{"formula": "V–Ga2AsSb(001) interface", "xc": "ML-r2SCAN meta-GGA", "interface energy [J/m²]": 0.4}
{"formula": "interface of SrHf0.25Zr0.75O3 with LaScO3 (substrate: SrTiO3(001))", "xc": "an ML model of a dielectric-dependent hybrid + spin-orbit coupling", "remark": "this method failed a lab check", "electron barrier from the first layer into the second [eV]": 0.8}